| Compound | Space group | Theory | Result |
|---|---|---|---|
| Sr2Pt5As3 | Ibam | ML-DFT-r2SCAN | bulk modulus 118 GPa |
| YCl2F | Immm | ML-DFT-HSE06 | estimated band gap 5.8 eV |